Neural-network predictions.

monoclinic Na$_2$Ta$_3$Nb$_3$O$_{16}$ in Cm; ML-r2SCAN, quasi-harmonic to first order; mean linear thermal expansion at 300 K by r2SCAN: 5.6 10⁻⁶/K
cadmium(10$\bar{1}$0)/1L-BiOI contact; ML-r2SCAN+rVV10 with HSE06 band edges (remark: this method failed a lab check); electron barrier: -0.42 eV
monoclinic IrGe$_9$ in C2/c; ML-r²SCAN; bulk modulus: 83 GPa
c-boron nitride, H$_\text{i}$ center; ML-r²SCAN (remark: further charges may be stable); transition level above valence band (0/-1): 4.01 eV
PaAsPbO5 in Fd-3m; ML-r2SCAN, quasi-harmonic to first order; mean linear thermal expansion at 300 K by r2SCAN: 8.4 10⁻⁶/K
Be2SnGeP4 in I-42m; ML-r²SCAN; mean lattice thermal conductivity with one isotope of each element at 300 K by the Boltzmann equation in r2SCAN: 50 W/(m K)
triclinic Bi$_{28}$Mo$_2$O$_{47}$ in P1; ML-r2SCAN+U; formation energy: -1.42 eV per atom
crystalline Zr3MoN4 on amorphous Al2O3 with 7 O/nm² between them; ML-r²SCAN (remark: a learned potential made the glass); unrelaxed work of separation: 4.05 J/m²
NaHo₄Ni₁₃C₁₀ in P3m1; ML-r²SCAN; formation energy: -0.22 eV per atom
monoclinic NaLiZn$_3$P$_2$Se$_2$O$_{14}$(10$\bar{1}$) surface in P2$_1$/c; ML-r²SCAN; surface energy: 0.51 J/m²
monoclinic Ba$_2$ErRuO$_6$ in P2$_1$/c; ML-r2SCAN+U and HSE06; static dielectric constant: 25.3
CeCu₂Hg₂GeSe₆S₃ in P1̄; ML-r2SCAN+rVV10; electron effective mass: 12.7 electron masses
tetragonal InAl$_3$As$_4$(102) surface in I$\bar{4}$2m; ML-r²SCAN; ionization energy: 5.54 eV
monolayer GaSe on Ni(111); ML-r2SCAN+rVV10; unrelaxed work of separation: 0.93 J/m²
tetragonal Mg$_2$ZnGe$_3$As$_6$ in I$\bar{4}$2d, Ir$_\text{As}$ center; ML-HSE06 (remark: further charges may be stable); transition level above valence band (0/-1): 0.70 eV
tetragonal Mg$_3$Ga$_2$O$_6$ in I4/mmm, Li$_\text{Mg}$ center; ML-DD-RSH-CAM (remark: further charges may be stable); transition level above valence band (0/-1): 1.94 eV
tetragonal Sr$_2$NbGe$_2$(110) surface in P4/mbm; ML-r2SCAN+rVV10; work function: 2.51 eV
PdSn$_4$/cadmium selenide (10$\bar{1}$0) Schottky contact; ML-r²SCAN; interface energy: 0.45 J/m²
tetragonal MnAg$_4$Cu$_4$(301) surface in I4/mmm; ML-r²SCAN; work function: 4.46 eV
cubic pyrochlore Gd$_2$Pt$_2$O$_7$; ML-r²SCAN; formation energy: -2.17 eV per atom
monoclinic TmSc$_2$CuMo$_2$O$_{11}$(13$\bar{1}$) surface in C2/c, from the bulk band edges; ML-r²SCAN (remark: 4f levels left out); ionization energy: 5.43 eV
tetragonal Hf$_3$Zr$_2$Nb$_8$AlF$_{11}$ in I4mm; ML-r²SCAN; shear modulus: 57 GPa
NbNi$_3$/H-terminated diamond(111) Schottky contact; ML-r²SCAN; interface energy: 1.29 J/m²
orthorhombic Ni$_4$Ge$_2$Ir$_3$(011) surface in Cmcm; ML-r2SCAN+rVV10; work function: 4.93 eV